Estimated by a model fitted to DFT

crystal  system  functional  remark  result
β-trisilicon tetranitride  Ca-C pair (Ca(Si)–Cᵢ)  ML-hybrid DFT (HSE06)  shallow levels aren't counted  (+/0) charge transition level below the CBM 4.9 eV
θ-aluminum(III) oxide  diffusion of the Te(O)-V(O) complex, singly positive  ML-predicted DFT (r2SCAN)  -  migration barrier 3.55 eV